Rough figures, taken from calculations and perturbed at random

| compound | system | theory | remark | result |
|---|---|---|---|---|
| AlAs (aluminum arsenide) | Te–vacancy complex (Te_As–V_Al) | approximate HSE06 | v_Al can rearrange into a lower defect | pair binding energy for (Te_As-V_Al) (q = -2) formed from Te_As (q = +1) + V_Al (q = -3) (positive if bound) 1.65 eV |
| α-quartz silica | C–C complex (C_O–C_Si) | approximate HSE06 | C_O–C_Si(-2) has rearranged away from the named sites | pair binding energy for (C_O-C_Si) (q = -2) formed from C_O (q = -2) + C_Si (q = 0) (positive if bound) 1.27 eV |
| AlN (aluminum nitride) | Ge–Ti complex (Ge_Al–Ti_Al) | approximate HSE06 | - | pair binding energy for (Ge_Al-Ti_Al) (q = -2) formed from Ge_Al (q = -1) + Ti_Al (q = -1) (positive if bound) 0.43 eV |
| GaN (gallium nitride) | F–Sn complex (F_N–Sn_Ga) | approximate HSE06 | - | pair binding energy for E_F = E_v + E_g/2 (positive if bound) -1 eV |